Estimates from a network trained on simulations (not first-principles results).

Q: What does ML-DFT-r2SCAN give for VInCo₃Cu₄Pd₇ (No. 123)?
A: The R at λ = 550 nm is 64 %.

Q: What does ML-DFT-r2SCAN give for Zn₃Pd₂Ag₃ (No. 189)?
A: The R at λ = 550 nm is 68 %.

Task: estimate the ML-DFT-r2SCAN result for Ti12Al3Sn (Pmmm).
Answer: R at λ = 550 nm 56 %

Q: What does ML-DFT-r2SCAN give for Ca₂YAu₃Si₄ (No. 157)?
A: The R at λ = 550 nm is 50 %.